Properties predicted by machine learning for real and hypothetical materials:

Task: estimate the ML model of the study of adsorption in HSE06+D4 (starting from r2SCAN's structures) result for the (10-11) surface of Tb6AlB8W6C9 in R3m.
Answer: adsorption energy of NH3 by HSE06+D4 -1.58 eV

Task: estimate the ML-r²SCAN result for the (111) surface plane of Al4Rh2Sr5 in Pbam, No. 55.
Answer: surface energy 0.65 J/m2

Q: What does ML-HSE06 give for CdIn2Mg in I4/mmm, No. 139?
A: The estimated band gap is 0.00 eV.

Q: What does ML-r2SCAN+rVV10 give for amorphous Si81Mg19 oxynitride with 16% N (remark: a learned potential made the glass)?
A: The density is 2.55 g/cm³.